Estimates, from a fitted model

Each compound, then its ML-estimated compression modulus [GPa]
CaFePO: 89
CeGe₂O₂: 90
Na24Ge136: 57
Au$_{4}$As$_{2}$O$_{11}$: 46.9
Pb$_{0.95}$Ca$_{0.05}$O: 27.7
Zr$_{4}$N$_{3}$: 206
Er$_{3}$LuV$_{4}$O$_{16}$: 139
LaNi6: 137
Ti3Si0.43Ge0.57C2: 173
EuSbO$_{4}$: 152
Nd$_{0.92}$Pr$_{0.08}$: 32.1
BiMg: 35.3
N$_{8}$O$_{3}$: 7.6
Co$_{3}$Pb (P6$_{3}$/mmc): 133
CsBr0.8I0.2 (Pm-3m): 14.9
Sr$_{3}$Al$_{2}$Ge$_{6}$O$_{18}$: 105